Machine-learning estimates for known or invented materials (not simulated directly).

The (01-14) surface of Mg3Ni9C2P (P-3m1) was studied in ML-r2SCAN meta-GGA, where its surface energy σ equals 1.66 J m⁻².
Within ML-r2SCAN meta-GGA, amorphous Ni47Fe29B14Zr10 (remark: a learned potential made the glass) is found to have an energy of formation of -0.11 eV/atom.
Within ML-r2SCAN+rVV10, Cs₂CeY₂Se₆ (C2/m) is found to have a m_h* of 1.43 m_0.
Within ML-HSE06 with spin-orbit coupling, K3Ag3As2 (R-3m) is found to have a predicted bandgap energy of 1.65 eV.